Every entry in this file is a machine-learned estimate of what the listed functional would return, not a calculated or measured result. Some random noise has been added.

In this work, the interface segregation energy for an interstitial Pd atom at the interface of ErSi (CrB type) on Ge(110) (remark: an idealized interface) at the ML-predicted r2SCAN level is -1.9 eV.
Turning to Fe(110) bonded to Pd-ended delafossite-type PdCoO2(0001) with 5.8e14 atoms/cm² of Mg in between (remark: this method has passed no lab check, and failed one on pairs that react), the ML-predicted r2SCAN+rVV10 work of separation (relaxed, with the impurity staying on whichever surface gives the lower energy) amounts to 3.15 J/m².
The ML-predicted HSE06 functional places the total binding energy (fully separated minus clustered, neutral charge states throughout) for the vacancy-dopant cluster NTe2V in Ge at about 6.4 eV.
Note on Sn at a site normally held by Ge at the interface between Hf5Ge3 and Ge(111) (remark: an idealized interface): segregation energy (energy change on moving the dopant from inside the semiconductor to its most stable interface site) with ML-predicted r2SCAN is -0.2 eV.
In the ML-predicted HSE06 description of one B atom in place of a host Si atom as a nearest neighbour of an extra Zr atom between lattice sites in SiGe, ordered as zinc blende (the real alloy is random), the pair binding strength (energy by which the neutral pair lies below its separate neutral constituents) is 1.76 eV.
